Estimates for ideal, clean interfaces

Formula  Method  Remark  Result
PdSi(111)/AuZn(110) stack  ML-r²SCAN+rVV10  -  work of interfacial separation 2.25 J m⁻²
Ti(10-11)/FeSn(20-21) stack  ML-r²SCAN+rVV10  -  work of interfacial separation 3.49 J m⁻²
Zr5Te4(100)/GaAs(110) stack  ML-r²SCAN+rVV10  this method failed a lab check: work of separation  work of interfacial separation 0.89 J m⁻²
As(0001)/Ge2Sb2Te5(0001) stack  ML-r²SCAN+rVV10  this method failed a lab check: work of separation  work of interfacial separation 0.28 J m⁻²
Ag(100)/Rb2Se3(110) stack  ML-r²SCAN+rVV10  this method failed a lab check: work of separation  work of interfacial separation 0.7 J m⁻²
TiN(001) bonded to Mg-ended KMgF3(001) (cubic perovskite type)  ML-r²SCAN+rVV10  this method failed a lab check: a work of adhesion's change between two substrates  work of separation (WoS) 0.58 J m⁻²
WN(10-12)/BaAg5(0001) stack  ML-r²SCAN+rVV10  -  work of interfacial separation 2.46 J m⁻²
Ta(110)/ZrNi3(0001) stack  ML-r²SCAN+rVV10  -  work of interfacial separation 4.5 J m⁻²
Pnma TiSi(110) on P4/mmm CuAu(001)  ML-r²SCAN+rVV10  -  work of interfacial separation 3.42 J m⁻²
Zn2SnO4(001) [spinel (100)]/CuScS2(11-20) stack  ML-r²SCAN+rVV10  -  work of interfacial separation 1.49 J m⁻²
Bi4Si3O12(110)/cubic SrZrO3(110) stack  ML-r²SCAN+rVV10  -  work of interfacial separation 1.15 J m⁻²
Si2N2O(110)/Lu2WO6(001) stack  ML-r²SCAN+rVV10  -  work of interfacial separation 2.09 J m⁻²
BaMg2Bi2(10-11)/NdScO3(001) stack  ML-r²SCAN+rVV10  -  work of interfacial separation 0.97 J m⁻²
PrMg(111)/TaO2(101) stack  ML-r²SCAN+rVV10  -  work of interfacial separation 2.39 J m⁻²
Be(10-10)/TbMg(111) stack  ML-r²SCAN+rVV10  -  work of interfacial separation 2.23 J m⁻²
KF(100)/Ta3N5(110) stack  ML-r²SCAN+rVV10  -  work of interfacial separation 0.64 J m⁻²
Pm-3m MgPd(100) on P312 SrGeTeO6(11-20)  ML-r²SCAN+rVV10  this method failed a lab check: work of separation  work of interfacial separation 2.61 J m⁻²
TaNi2(110)/NbIr3(100) stack  ML-r²SCAN+rVV10  -  work of interfacial separation 5.48 J m⁻²
P6/mmm TaB2(10-11) on P63/mcm Y5Si3(10-10)  ML-r²SCAN+rVV10  -  work of interfacial separation 3.26 J m⁻²
CuPN2(101)/Te2SO7(010) stack  ML-r²SCAN+rVV10  -  work of interfacial separation 0.85 J m⁻²
NiSb2(010)/Cu(100) stack  ML-r²SCAN+rVV10  -  work of interfacial separation 1.87 J m⁻²
P63/mmc Mg(10-10) on P-6m2 NbN(10-10)  ML-r²SCAN+rVV10  -  work of interfacial separation 1.71 J m⁻²
VRh3(111)/Pd(100) stack  ML-r²SCAN+rVV10  -  work of interfacial separation 4.27 J m⁻²
Pnma SrNbO3(010) on Pa-3 CuS2(110)  ML-r²SCAN+rVV10  -  work of interfacial separation 1.91 J m⁻²
Be(10-10)/TeO2(101) stack  ML-r²SCAN+rVV10  this method failed a lab check: work of separation  work of interfacial separation 1.66 J m⁻²
Co2MnGe(111)/Ba3In2O6(001) stack  ML-r²SCAN+rVV10  this method failed a lab check: work of separation  work of interfacial separation 1.5 J m⁻²
Zr3Al3C5(0001)/tetragonal MoO2(001) stack  ML-r²SCAN+rVV10  -  work of interfacial separation 2.65 J m⁻²
P63/mmc Ho(10-11) on I41md NbP(001)  ML-r²SCAN+rVV10  -  work of interfacial separation 3.65 J m⁻²
Ti2AlN(0001)/WB2(0001) stack  ML-r²SCAN+rVV10  -  work of interfacial separation 7.16 J m⁻²
Ta(110)/LaSeF(0001) stack  ML-r²SCAN+rVV10  this method failed a lab check: work of separation  work of interfacial separation 1.05 J m⁻²
F-43m InP(100) on Fd-3m CoAl2O4(100)  ML-r²SCAN+rVV10  -  work of interfacial separation 2.2 J m⁻²
Ag(111) bonded to CeO2(111) (fluorite type)  ML-r²SCAN+rVV10  this method failed a lab check: a work of adhesion's change between two substrates  work of separation (WoS) 0.9 J m⁻²